Estimated by a model fitted to DFT

{"compound": "Ag2O(100) [Pn-3m]/CdTe(100) [F-43m]", "method": "estimated r2SCAN+rVV10", "work of separation [J/m2]": 1.27}
{"compound": "BaF2(110) [Fm-3m]/AgGaS2(101) [I-42d]", "method": "estimated r2SCAN+rVV10", "work of separation [J/m2]": 0.45}
{"compound": "Ni(100) [Fm-3m]/MnPt(101) [P4/mmm]", "method": "estimated r2SCAN+rVV10", "work of separation [J/m2]": 4.11}
{"compound": "CrB(111) [Cmcm]/PbTiO3(100) [P4mm]", "method": "estimated r2SCAN+rVV10", "remark": "this method failed a lab check: work of separation", "work of separation [J/m2]": 1.49}